ML estimates for possibly hypothetical materials (not simulated directly)

We ran ML-r²SCAN on TiMgO<sub>3</sub> (P2<sub>1</sub>/c, monoclinic) and found that its E<sub>g</sub> (r2SCAN, no SOC) is 3.86 eV.